Estimates for ideal, clean interfaces

AuSn(10-10) [P6₃/mmc] grown on IrO₂(101) [P4₂/mnm] by surrogate r2SCAN+rVV10 => ideal work of separation 1.79 J m⁻²
R-3m B6P(10-11) on Pnma LaYO3(001) by surrogate r2SCAN+rVV10 => ideal work of separation 2.54 J m⁻²
InTe(110) [Fm-3m] grown on ZrH₂(101) [I4/mmm] by surrogate r2SCAN+rVV10 => ideal work of separation 1.19 J m⁻²
Pa-3 CuS2(100) on Pbca PdS2(001) by surrogate r2SCAN+rVV10 (remark: this method failed a lab check: work of separation) => ideal work of separation 0.42 J m⁻²
P-3m1 SrMg2Sb2(0001) on R3m KNO3(11-20) by surrogate r2SCAN+rVV10 => ideal work of separation 0.57 J m⁻²
PrMg₂(100) [Fd-3m] grown on PtSi(100) [Pnma] by surrogate r2SCAN+rVV10 => ideal work of separation 3.24 J m⁻²
TaIr₃(111) [Pm-3m] grown on BeO(0001)A [P6₃mc] by surrogate r2SCAN+rVV10 (remark: this method failed a lab check: work of separation) => ideal work of separation 1.72 J m⁻²
P42/ncm AuI(001) on Fm-3m NaCl(100) by surrogate r2SCAN+rVV10 => ideal work of separation 0.17 J m⁻²